Neural-network predictions for real and hypothetical materials (not calculations):

compound	space group	functional	lowest plasmon energy [eV]
PtAg2	P-1, triclinic	ML-r2SCAN	20
Ca3Sn	P4/mmm, tetragonal	ML-r2SCAN	11
Rb2AgGe	Pmmm, orthorhombic	ML-r2SCAN	4
La2GaSn	P-1	ML-r2SCAN	12
BaNiPdAl	P-3m1, trigonal	ML-r2SCAN	9
Ca2CoIn4Ge2	I4/mmm, tetragonal	ML-r2SCAN	13
Ca8Cu3Hf4N5	Pmmn, orthorhombic	ML-r2SCAN	12
Sr3Al26V2Ga4Cu2	C2	ML-r2SCAN	15
Pd2Au5In4	P2/m	ML-r2SCAN	11
HoMn12	I-4m2, tetragonal	ML-r2SCAN	13
Ti6Fe2WC5I4	I4mm, tetragonal	ML-r2SCAN	16
TiNi4Zn5	P4/mmm, tetragonal	ML-r2SCAN	14
Fe7Zr	I4/mmm, tetragonal	ML-r2SCAN	11
YSc2Ni4Ge4	Immm, orthorhombic	ML-r2SCAN	17
CaLaY10Zn12	Pmm2, orthorhombic	ML-r2SCAN	13
Ca4ScAlSi6Rh8	P-4m2, tetragonal	ML-r2SCAN	16
SrTi3Ga4As2Pd2	P2/m	ML-r2SCAN	15
La2NiGa2	C2/m, monoclinic	ML-r2SCAN	13
Sr2NiIr	C2/m, monoclinic	ML-r2SCAN+rVV10	8
LaScRhSi2	I-4m2, tetragonal	ML-r2SCAN	15
Zr6PdSb2	P-62m, hexagonal	ML-r2SCAN	17
NaU2Al10Ga5Si9	P4/mmm	ML-r2SCAN	16
ScRh6Al6	Immm, orthorhombic	ML-r2SCAN	19
Ta2WRh	P4/mmm, tetragonal	ML-r2SCAN	19